A fitted model's guesses for materials that may not exist (not simulated directly):

ML-DD-RSH-CAM predicts that the Cr$_\text{Ti}$ defect in Ti$_{3}$Si$_{3}$Te$_{4}$S$_{8}$ in P4/mbm (remark: further charges may be stable) has a donor ionization energy (+1/0) of 1.49 eV.
ML-r2SCAN with HSE06 band edges gives the Ti$_\text{Mg}$ defect in magnesium thiochromite in Fd-3m (remark: further charges may be stable) a donor ionization energy (+1/0) of 0.79 eV.
ML-r2SCAN with HSE06 band edges predicts that the Cl$_\text{O}$ defect in AlSiO$_{3}$ in P-31m (remark: further charges may be stable) has a donor ionization energy (+1/0) of 2.36 eV.
ML-r2SCAN with HSE06 band edges gives the H$_\text{i}$ defect in silver indium sulfide in R-3m (remark: further charges may be stable) a donor ionization energy (+1/0) of 0.02 eV.
ML-HSE06 gives Tb on Cd's site in Cu2CdGeTe4 in I-42m (remark: further charges may be stable; 4f levels left out) a donor ionization energy (+1/0) of 0.01 eV.
ML-HSE06 predicts that the N$_\text{O}$ defect in gallium scandium oxide (Ga$_{3}$ScO$_{6}$) in R-3 (remark: further charges may be stable) has a donor ionization energy (+1/0) of 3.56 eV.
ML-HSE06 gives Sr on Ag's site in Ag2ZnSiS4 in Pc (remark: further charges may be stable) a donor ionization energy (+1/0) of 0.03 eV.
ML-r2SCAN with HSE06 band edges predicts that the N$_\text{i}$ defect in strontium titanium nitride (Sr$_{4}$TiN$_{4}$) in P-1 (remark: further charges may be stable) has a donor ionization energy (+1/0) of 1.23 eV.
ML-HSE06 predicts that the N$_\text{In}$ defect in InZn$_{2}$PN$_{4}$ in I-4 (remark: further charges may be stable) has a donor ionization energy (+1/0) of 1.68 eV.
ML-HSE06 predicts that the Se$_\text{S}$ defect in BaSeS$_{3}$ in Pnma (remark: further charges may be stable) has a donor ionization energy (+1/0) of 2.25 eV.
ML-HSE06 gives the Sb$_\text{Ge}$ defect in GeSi$_{7}$ in P-43m (remark: further charges may be stable) a donor ionization energy (+1/0) of 0.03 eV.
ML-DD-RSH-CAM gives the Cd$_\text{P}$ defect in calcium cadmium phosphide (CaCd$_{2}$P$_{2}$) in P-3m1 (remark: further charges may be stable) a donor ionization energy (+1/0) of 0.78 eV.